Within ML-r2SCAN+rVV10, the CrB-type TaB (111)–Ag (111) interface (remark: this method failed a lab check) is found to have an ideal work of separation (W_sep) of 2.6 J/m². Au(111) on B-ended VB2(0001) (aluminium diboride structure) was studied in ML-r2SCAN+rVV10 (remark: this method failed a lab check), where its ideal work of separation (W_sep) equals 2.3 J/m².